Machine-learning estimates, not calculations

Formula; System; Functional; Migration barrier [eV]
In2O3; Ga_i in charge state +3, bixbyite; ML-estimated r2SCAN; 1.06